Compound & Symmetry & Functional & Estimated electronic band gap [eV] \\
\hline
monoclinic ordered Ba$_{2}$AsI$_{0.5}$Cl$_{0.5}$ & P2/m & ML-HSE06 hybrid DFT & 1.66 \\